Estimated by a model fitted to DFT

| Crystal | Space group | Case | Method | Energy barrier for diffusion (excluding formation) [eV] |
|---|---|---|---|---|
| Al2O3 | C2/m | Al-site Cu with an adjacent Al vacancy in charge state -5, θ-phase | ML-predicted r2SCAN | 2.15 |